compound; space group; method; λ at the reflectance dip [nm]
trigonal Pt2GaSe3; P-3m1; ML-r2SCAN+rVV10; 599